Estimates from a network trained on simulations (not calculations).

VSb2O5 in C2/c; ML-r²SCAN+U; hole density of states mass 11.5 m_e
Cd3AsCl3 in Pm; ML-r²SCAN+rVV10; hole density of states mass 1.28 m_e
NaBaUBr6 in P1; ML-r²SCAN+U; hole density of states mass 19.5 m_e
CsRbCa2Co2O8 in C2/c; ML-r²SCAN+U; hole density of states mass 9.7 m_e
AgSbCo2F8 in Cmmm; ML-r²SCAN+U; hole density of states mass 8.7 m_e
Sr2InNbO6 in C2/m; ML-r²SCAN; hole density of states mass 5.7 m_e
CuPd3Cr2(PO4)6 in P1; ML-r²SCAN+U; hole density of states mass 8.2 m_e
HfHSeBr in R3m; ML-r²SCAN+rVV10; hole density of states mass 2.54 m_e
P14H10O2 in P-1; ML-r²SCAN+rVV10; hole density of states mass 2.91 m_e
RbKBe2F6 in R3m; ML-r²SCAN+rVV10; hole density of states mass 21.4 m_e
YRuO3 in C2/c; ML-r²SCAN; hole density of states mass 6.7 m_e
BaGe2F6 in C2/m; ML-r²SCAN+rVV10; hole density of states mass 5.3 m_e
CaCo3O(PO4)3 in P2_1/m; ML-r²SCAN+U; hole density of states mass 6.6 m_e
C14H26CuTe20S2 in P-1; ML-r²SCAN+rVV10; hole density of states mass 3.15 m_e
RaCdO2 in Cmcm; ML-r²SCAN; hole density of states mass 2.66 m_e
AlAsSe3 in C2/m; ML-r²SCAN+rVV10; hole density of states mass 2.64 m_e
Rb10Cu3SnF21 in I4/m; ML-r²SCAN; hole density of states mass 15.8 m_e
Cs3AcNp2O9 in P-3m1; ML-r²SCAN; hole density of states mass 28.8 m_e
Tl2PuS3 in P21/c; ML-r²SCAN+rVV10; hole density of states mass 1.17 m_e
LaAc3Al4O12 in R-3m; ML-r²SCAN; hole density of states mass 4.7 m_e
Ce2Co(SO4)2(TeO3)2 in P-1; ML-r²SCAN+U; hole density of states mass 9.2 m_e
La2GeAt2 in R-3m; ML-r²SCAN+rVV10; hole density of states mass 3.63 m_e
KNpSe2 in R-3m; ML-r²SCAN+rVV10; hole density of states mass 1.36 m_e
Ra2HgAs2 in Cmc21; ML-r²SCAN+rVV10; hole density of states mass 0.66 m_e